Approximate values from a learned model for real and hypothetical materials (not simulated directly).

Task: estimate the ML-HSE06 result for substitutional carbon on the oxygen site in lead selenite (PbSeO3) in Pnma, orthorhombic (remark: further charges may be stable).
Answer: ε(0/-) − E_v 2.50 eV

Q: What does ML-HSE06 give for substitutional nitrogen on the oxygen site in tin(IV) selenite (Sn(SeO3)2) in P21/c, monoclinic (remark: further charges may be stable)?
A: The ε(0/-) − E_v is 2.28 eV.

Q: What does ML-HSE06 give for substitutional lithium on the magnesium site in Mg3W2O9 in P21/m, monoclinic (remark: further charges may be stable)?
A: The ε(0/-) − E_v is 0.91 eV.

Task: estimate the ML-HSE06 result for substitutional tellurium on the phosphorus site in CdSiAsP in R32, rhombohedral (remark: further charges may be stable).
Answer: ε(0/-) − E_v 1.47 eV

Task: estimate the ML-r2SCAN with HSE06 band edges result for a germanium vacancy defect in LaGeNbO6 in P312, trigonal (remark: further charges may be stable).
Answer: ε(0/-) − E_v 1.84 eV

Task: estimate the ML-HSE06 result for substitutional dysprosium on the zinc site in CuZn2AlS4 in I-42m, tetragonal (remark: further charges may be stable; 4f levels left out).
Answer: ε(0/-) − E_v 2.90 eV

Task: estimate the ML-r2SCAN+rVV10 with HSE06 band edges result for N on S's site in TaS3 in P-1 (remark: further charges may be stable).
Answer: ε(0/-) − E_v 0.86 eV

Task: estimate the ML-r2SCAN+rVV10 with HSE06 band edges result for a magnesium self-interstitial in Mg2HgTe3 in P31, trigonal (remark: further charges may be stable).
Answer: ε(0/-) − E_v 2.01 eV